Estimated by a model fitted to DFT

Calculations on In substituting for Zr directly beside one P atom in place of a host O atom in ZrSiO4 (space group I41/amd) with ML-HSE06 (remark: shallow levels aren't counted) yield an energy of the 0/-1 transition above the valence band top of 3.12 eV. With ML-estimated HSE06, we obtain for B on Al's site next to a vacancy of Al in corundum (Al2O3) (remark: shallow levels aren't counted) a ε(+2/+1) above the valence band maximum of 0.75 eV. With ML-predicted HSE06, we obtain for the Hf_Ga-Cu_i complex in monoclinic Ga2O3 (remark: shallow levels aren't counted) a +2/0 ionization level above the VBM of 3.59 eV. Calculations on a complex of copper replacing a germanium atom and scandium replacing a germanium atom in hexagonal GeO2 with ML-estimated HSE06 (remark: shallow levels aren't counted) yield a ε(-3/-4) above the valence band maximum of 4.85 eV. With estimated HSE06, we obtain for the vanadium interstitial adjacent to an arsenic dopant on an oxygen site in bixbyite In₂O₃ (space group Ia-3, cubic) (remark: shallow levels aren't counted) a transition level above valence band (+4/+2) of 0.92 eV. Calculations on the nearest-neighbour pair of one Li atom in place of a host Hf atom and substitutional Sn on the Hf site in polar orthorhombic HfO2 (space group Pca21) with estimated HSE06 (remark: shallow levels aren't counted) yield a location of ε(-1/-3) above the valence band edge of 1.74 eV. With ML-predicted HSE06, we obtain for the La_C-H_i pair in beta-SiC (remark: shallow levels aren't counted) a location of ε(+2/+1) above the valence band edge of 1 eV. With surrogate HSE06, we obtain for the As_Si substitutional defect and an interstitial K atom side by side in α-quartz SiO2 (remark: shallow levels aren't counted) a ε(0/-2) referenced to the valence band edge of 7.1 eV. With ML-predicted HSE06, we obtain for Re at a site normally held by W adjacent to the Mo-on-W substitution in 2H-WSe2 (remark: shallow levels aren't counted) a transition level for 0/-1 relative to the VBM of 1.44 eV. With ML-HSE06, we obtain for interstitial Mn directly beside Al occupying one Ga site in crystalline InGaZnO4, with Ga and Zn ordered in rows (remark: shallow levels aren't counted) a location of ε(+4/+3) above the valence band edge of 0.42 eV. Calculations on substitutional Ti on the B site as a nearest neighbour of an interstitial C atom in h-BN (space group P63/mmc) with ML-estimated HSE06 (remark: shallow levels aren't counted) yield a transition level above valence band (+1/0) of 2.2 eV. Calculations on a nearest-neighbor pair of a F interstitial and P on the O site in wurtzite BeO with surrogate HSE06 (remark: shallow levels aren't counted) yield a transition level above valence band (-2/-4) of 9.24 eV.